Surrogate-model predictions

β-Ga2O3, 1NN complex of substitutional Mo on the Ga site with one Ni atom in place of a host Ga atom
functional: estimated HSE06
remark: shallow levels aren't counted
energy of the 0/-1 transition below the conduction band bottom: 0.64 eV

α-Al2O3, Ga-on-Al substitution directly beside one Sn atom in place of a host Al atom
functional: estimated HSE06
remark: shallow levels aren't counted
ε(-1/-3) measured down from the conduction band edge: 0.43 eV